Machine-learning estimates for real and hypothetical materials

Al₀.₅Ga₀.₅As₀.₆₈₇₅Sb₀.₃₁₂₅/In₀.₁₂₅Ga₀.₈₇₅As₀.₈₇₅Sb₀.₁₂₅ heterojunction on InP(001)
functional: ML-HSE06 + SOC
remark: this method failed a lab check
valence band offset (Al₀.₅Ga₀.₅As₀.₆₈₇₅Sb₀.₃₁₂₅ relative to In₀.₁₂₅Ga₀.₈₇₅As₀.₈₇₅Sb₀.₁₂₅): -0.1 eV